However they are worded, all statements below give machine-learned estimates of the named method's results, not calculations or measurements. Some random noise has been added.

The table lists the ML-estimated r2SCAN relaxed work of separation for W (110) in contact with Nb₂O₅ (111) (B-type pentoxide type) across an interface containing an amount of sulfur equivalent to 1/2 ML (remark: not checked against measurements) as about 0.1 J/m^2.
Within ML-estimated HSE06, the trap binding energy (last interstitial only, all species neutral, positive if trapped) for the complex formed when the zinc interstitial joins the Sn4V cluster in diamond-cubic Ge (Fd-3m) comes to about 2.6 eV.
Applied to a P(O)-Cd(Mg) pair in B1 magnesium oxide, ML-estimated HSE06 gives the pair binding energy for neutral pair from neutral constituents (> 0 is attractive) as 1.2 eV.
We consider an interstitial hafnium atom at the buried interface of La-covered Si (111) (remark: an idealized interface), for which the ML-estimated r2SCAN bulk-to-interface transfer energy (dopant energy at the best interface site minus that in the semiconductor) is -1.7 eV.
Density functional theory with ML-estimated r2SCAN+rVV10 puts the relaxed work of separation for a layer of Ta (110) on a substrate of MoN (101̄0) (δ-MoN type) with a sheet density of 1.2e15 boron atoms per cm² sandwiched between them (remark: this method has passed no lab check, and failed one on pairs that react) at 3.0 J/m^2.
For the complex formed when the Ru_i defect joins a vacancy with one Zn on neighbouring lattice sites in Si (remark: all defects neutral), the incremental interstitial binding energy expected from ML-estimated HSE06 is about 3.57 eV.
The table lists the ML-estimated HSE06 sequential binding energy (energy with which the preformed neutral cluster holds one further neutral interstitial) for one sodium atom in an interstitial position bound to the vacancy-centred ZnV cluster in diamond-cubic Ge as about 1.97 eV.
If you need the energy of segregation (dopant at the optimal interface site minus dopant in the semiconductor) for an interstitial carbon atom at an interface site in the W₅Si₃/Si (111) stack (remark: an idealized interface), ML-estimated r2SCAN gives -2.3 eV.
If ML-estimated HSE06 is used for a pair of adjacent defects in 1L-WS₂ comprising nitrogen substituting for S and vanadium at a site normally held by W, the resulting neutral-pair binding energy is 1.39 eV.
For Li (110) in contact with Si₃N₄ (0001) (α-silicon nitride structure) across an interface containing zirconium at a coverage of 0.36 ML (remark: not checked against measurements), ML-estimated r2SCAN gives the work of separation (relaxed, with the impurity staying on whichever surface gives the lower energy) as 2.2 J/m^2.
For a system consisting of the ScSn₂/Si (110) heterointerface hosting one chlorine atom in an interstitial position (remark: an idealized interface), the ML-estimated r2SCAN best-site segregation energy (interface minus semiconductor interior) is -4.7 eV.
Based on ML-estimated HSE06, the pairing energy (positive means attraction) for neutral pair from neutral constituents for As on Mg's site next to interstitial O in MgO (Fm-3m) is estimated at 4.44 eV.
For the PV cluster in germanium (Ge) with an extra niobium atom between lattice sites attached (remark: all defects neutral), the binding energy of the added interstitial at the ML-estimated HSE06 level of theory is about 3.46 eV.
For a system consisting of interstitial B next to interstitial S in beta-Si3N4 (P63/m), the ML-estimated HSE06 E_bind (neutral defects, energy cost of separating the pair) is 4.51 eV.
Applied to Zr replacing Ti complexed with an interstitial Pt atom in anatase titanium dioxide (#141), ML-estimated HSE06 gives the binding energy for neutral defects (energy cost of separating the pair) as 0.8 eV.
At the ML-estimated r2SCAN level, the best-site segregation energy (interface minus semiconductor interior) for YGe on Si (001) with substitutional bismuth on the Si site at the interface (remark: an idealized interface) is about -1.3 eV.
